Calculated results with some random noise added

Q: What does approximate r2SCAN give for vacancy-mediated Sc_Hf (V_Hf partner) carrying total charge -5 in HfO2 in P21/c (monoclinic) (remark: The guest and the vacancy have formal charges of one sign, so they may repel, and be kept together only by the definition)?
A: The migration energy (along [0 0 1]) is 2.52 eV.